Rough figures, taken from calculations and perturbed at random.

In the case of tetragonal CuAu(110)/CaFe2O4-type SrY2O4(100) (remark: this method failed a lab check: work of separation), the work of separation from approximate r2SCAN+rVV10 is 0.48 J/m².
Question: For rock-salt HoS(100)/tetragonal K2UO4(001) (remark: this method failed a lab check: work of separation), what is the work of separation in approximate r2SCAN+rVV10? Answer: about 0.75 J/m².
The work of separation that approximate r2SCAN+rVV10 assigns to TaN(001) (rock salt type) covered by W(110) is about 3.5 J/m².
Within the approximate r2SCAN+rVV10 approximation, the work of separation for Fddd Sc2S3(001) on Fm-3m Ar(110) takes the value 0.4 J/m².
We report the approximate r2SCAN+rVV10 work of separation for I4/mcm CoSn2(110) on R3m InSe(0001) (remark: this method failed a lab check: work of separation) as 0.20 J/m².
Turning to Cmcm LaRh(001) on Pnma GdGaO3(001) (remark: this method failed a lab check: work of separation), the approximate r2SCAN+rVV10 work of separation amounts to 1.67 J/m².
Checked the approximate r2SCAN+rVV10 work of separation for WC-type MoP(10-11)/tetragonal BaTiO3(100) (remark: this method failed a lab check: work of separation) and got about 2.20 J/m².
For cubic Gd2O3(110)/rhombohedral CaCN2(01-12), the work of separation expected from approximate r2SCAN+rVV10 is 1.58 J/m².
The table lists the approximate r2SCAN+rVV10 work of separation for cubic C(100)/orthorhombic BaTiO3(100) as 2.98 J/m².
Note on P63/mmc Co(10-10) on Pm-3m YB6(110): work of separation with approximate r2SCAN+rVV10 is 3.60 J/m².
Approximate r2SCAN+rVV10 work of separation for orthorhombic InPO4(011)/rhombohedral Ga2O3(01-12): 1.66 J/m².
In the approximate r2SCAN+rVV10 description of tetragonal BaZrN2(001)/orthorhombic ZnSb(010), the work of separation is about 0.37 J/m².
[approximate r2SCAN+rVV10] The work of separation for L10 MnPt(101)/rhombohedral MoS2(0001) (remark: this method failed a lab check: work of separation) is about 1.2 J/m².
In approximate r2SCAN+rVV10, the work of separation associated with Sr-terminated cubic perovskite-structured SrVO3(001) covered by Cu3Au(111) is 1.0 J/m².
For monoclinic YTaO4(010)/monoclinic LuTaO4(010), the work of separation at the approximate r2SCAN+rVV10 level of theory is about 2.2 J/m².
For rutile IrO2(101)/hexagonal SrAgP(10-12) (remark: this method failed a lab check: work of separation), the work of separation expected from approximate r2SCAN+rVV10 is 2.4 J/m².
As for rock salt-structured VN(110) covered by Bi(0001), the work of separation with approximate r2SCAN+rVV10 comes out at about 1.34 J/m².
The short answer is that the approximate r2SCAN+rVV10 work of separation for trigonal HfSe2(0001)/cubic BP(111)B is about 0.5 J/m².
